Estimates, from a fitted model

Columns: ML-estimated atomic volume [Å³]; ML-estimated highest zone-centre phonon frequency [cm-1]
SrCaTi4Si3Ge2: 19.0 407
Si2Ga2Br7: 32 548
Bi7Rb3Se12: 31 163
In2LiBrO3: 15.1 696
Ba3Ir3O4: 17.9 535
Ga2Na12Ti3O15: 13.3 764
SbO2C6H5F2: 11.3 3164
ZnGa1.28Al0.72O4: 10.1 730
Ge2TePdSe3: 24 270
CeAl13: 18.2 371
MnBrCl5: 27 447
H8CuSeO8: 9.3 3134
Ge4H6PdBr2N2: 16.4 2222
LaNbGeBi2O9: 13.9 885
CuSbTeBr2: 28 207
Na5Bi2P3O13: 13.1 1065
Cd5Ba: 26 144
Yb2BSe3F3: 18.2 871
NiFeK2F7: 14.0 556
Cr2RbSe10F: 26 394
AuN4S4F3 (P21/c): 17.4 1347
BeZnCd8Sn2Se14: 27 426
Cu4Rb4Cl10O: 26 493
Ca11Sn3P8: 25 306
C4H2ZnO2S2: 13.6 2958
SnSe0.79Cl0.21: 27 201
TiLaCsO4: 16.7 804
Sc7LuO12: 11.9 697
Tl5As3H2O11: 16.8 1536
Ag2F5C5ONCl2: 15.2 1798
Fe7Lu6: 18.4 226
GdCsO2: 19.4 431